Machine-learning estimates, not calculations

With ML-r²SCAN+rVV10, we obtain for the P6222 TaGe2(10-11)/Pm-3m LaZn(100) interface a work of separation (WoS) of 2.85 J m⁻².

With ML-r²SCAN+rVV10, we obtain for the Im-3m Li(110)/Pm-3m HoHg(110) interface a work of separation (WoS) of 1.52 J m⁻².

With ML-r²SCAN+rVV10, we obtain for Cmcm LaRh(010) on I-42d ZnSnP2(110) (remark: this method failed a lab check: work of separation) a work of separation (WoS) of 1.77 J m⁻².

With ML-r²SCAN+rVV10, we obtain for the P4mm BaTiO3(100)/F-43m GaP(100) interface a work of separation (WoS) of 1.34 J m⁻².

Calculations on the Fm-3m NbC(100)/Immm CsS(011) interface with ML-r²SCAN+rVV10 (remark: this method failed a lab check: work of separation) yield a work of separation (WoS) of 0.38 J m⁻².

With ML-r²SCAN+rVV10, we obtain for the P6/mmm NbAu2(10-11)/P213 RuSi(110) interface (remark: this method failed a lab check: work of separation) a work of separation (WoS) of 3.42 J m⁻².

With ML-r²SCAN+rVV10, we obtain for the Pnnm PtGe2(110)/Fm-3m Pt(111) interface a work of separation (WoS) of 3.2 J m⁻².

Calculations on the Cmcm SrSn(001)/Pn-3m Ag2O(110) interface with ML-r²SCAN+rVV10 (remark: this method failed a lab check: work of separation) yield a work of separation (WoS) of 2.58 J m⁻².

Calculations on the Cmcm NiB(010)/R-3 Ba2BiSbO6(11-20) interface with ML-r²SCAN+rVV10 (remark: this method failed a lab check: work of separation) yield a work of separation (WoS) of 1.16 J m⁻².

Calculations on the I4/m Nb5Se4(100)/Pm-3m FeNi3(110) interface with ML-r²SCAN+rVV10 yield a work of separation (WoS) of 2.48 J m⁻².

With ML-r²SCAN+rVV10, we obtain for the Cmcm Sr3Sn2O7(100)/Pnnm FeSe2(101) interface a work of separation (WoS) of 0.51 J m⁻².

With ML-r²SCAN+rVV10, we obtain for Im-3m Ta(110) on Pm-3m CsAu(110) (remark: this method failed a lab check: work of separation) a work of separation (WoS) of 1.62 J m⁻².

With ML-r²SCAN+rVV10, we obtain for the I4/mcm Co2B(101)/Fm-3m Mg2Sn(111) interface (remark: this method failed a lab check: work of separation) a work of separation (WoS) of 1.75 J m⁻².

With ML-r²SCAN+rVV10, we obtain for the P63/mcm Zr5Ge3(10-10)/F-43m ThNiSn(110) interface (remark: this method failed a lab check: work of separation) a work of separation (WoS) of 2.87 J m⁻².

With ML-r²SCAN+rVV10, we obtain for the Cmcm CaPtO3(110)/Fd-3m C(110) interface a work of separation (WoS) of 2.84 J m⁻².

Calculations on the R-3m RbTmO2(0001)/Pbca PdSe2(001) interface with ML-r²SCAN+rVV10 yield a work of separation (WoS) of 0.45 J m⁻².

Calculations on the R-3m Sb(01-15)/P63/mmc Ti(0001) interface with ML-r²SCAN+rVV10 yield a work of separation (WoS) of 2.61 J m⁻².

With ML-r²SCAN+rVV10, we obtain for Cmcm TaB(111) on I4/mmm SrGa4(103) a work of separation (WoS) of 2.61 J m⁻².

With ML-r²SCAN+rVV10, we obtain for the Fm-3m ErSb(100)/Pnnm OsAs2(010) interface (remark: this method failed a lab check: work of separation) a work of separation (WoS) of 1.19 J m⁻².

Calculations on the P4/mmm MnGa(001)/P-3m1 La2O2Se(0001) interface with ML-r²SCAN+rVV10 (remark: this method failed a lab check: work of separation) yield a work of separation (WoS) of 1.43 J m⁻².

Calculations on Au(001) on polar orthorhombic hafnia-type ZrO2(110) with ML-r²SCAN+rVV10 (remark: this method failed a lab check: a work of adhesion's change between two substrates) yield an interfacial cleavage energy of 1.04 J m⁻².

Calculations on P63/mmc Ru(10-10) on Cmc21 Bi2GeO5(110) with ML-r²SCAN+rVV10 (remark: this method failed a lab check: work of separation) yield a work of separation (WoS) of 1.87 J m⁻².

With ML-r²SCAN+rVV10, we obtain for the Fm-3m VN(100)/Pnma PdGe(011) interface a work of separation (WoS) of 1.37 J m⁻².

With ML-r²SCAN+rVV10, we obtain for Pnma Cr3C2(001) on Fm-3m Fe3Si(110) a work of separation (WoS) of 4.9 J m⁻².